AlGeS3 [Immm]
functional: ML-DFT-r2SCAN
mean electron effective mass: 0.50 electron masses

Rb2LiIr(CN)6 [Fm-3m]
functional: ML-DFT-r2SCAN
mean electron effective mass: 3.5 electron masses